# Learned estimates of DFT results for real and hypothetical materials (not first-principles results)

When amorphous As21S72Sb7 is calculated with ML-hybrid DFT (HSE06) (remark: a learned potential made the glass), the estimated band gap excluding tail states is 2.52 eV.

When AuIn2/AlGaN2(0001) is calculated with ML-DFT (r2SCAN), the interfacial energy σ is 1.52 J/m².

We ran ML-r2SCAN+U on a neutral O vacancy in Sr10Fe10O27 [Pmm2] (O-rich) and found that its formation enthalpy is 0.73 eV.

When the Bi(0001)–In2O3(01−12) (corundum structure) interface is calculated with ML-r2SCAN+rVV10 (remark: this method failed a lab check), the work of separation is 0.70 J/m².

We ran ML-DFT (r2SCAN) on Sc3NaCsGe6 [P63/m] and found that its E_form is -0.48 eV/atom.

When amorphous In16Se13Te71 is calculated with ML-r2SCAN+rVV10 (remark: a learned potential made the glass), the volumetric mass density is 5.69 g/cm³.

We ran ML-DFT (r2SCAN) on a neutral Ge vacancy in Ge21Cu6Al23Si4 [P-43m] (Ge-rich) and found that its formation enthalpy is 1.40 eV.

We ran ML-r2SCAN+rVV10 on a (010)-oriented PtY4Te3 surface [Cmmm] and found that its work function Φ is 3.40 eV.

When NbH2/4H-SiC(000-1) is calculated with ML-DFT (r2SCAN), the interfacial energy σ is 1.22 J/m².

When amorphous As40Ge29In22Zn9 oxide is calculated with ML-r2SCAN+rVV10 (remark: a learned potential made the glass), the energy of formation ΔEf is -1.70 eV/atom.

We ran ML-r2SCAN with HSE06 band edges on Cr on Cu's site in CuAlO2 [P63/mmc] (in the growth that favours it most) (remark: further charges may be stable) and found that its formation energy with the Fermi level at midgap is 3.54 eV.

We ran ML-hybrid DFT (HSE06) on PbSi3O8 [Cmmm] and found that its estimated bandgap energy is 2.88 eV.